# Estimates from a network trained on simulations

Q: What does ML-r2SCAN+rVV10 give for monoclinic PtSe₈Y₃ (space group C2/m)?
A: The Drude plasma frequency is 2.40 eV.

Task: estimate the ML-r2SCAN result for tetragonal Au₈Ca₄FeGa₁₄Zr₂ (space group P4/mmm).
Answer: G 33.6 GPa

Q: What does ML-HSE06 give for monoclinic K₂Li₂NpTe₄ (space group C2/m)?
A: The predicted bandgap energy is 1.39 eV.

Task: estimate the ML-r2SCAN+rVV10 result for amorphous Ti82Mg18 oxynitride with 26% N (remark: a learned potential made the glass).
Answer: ρ 3.94 g/cm3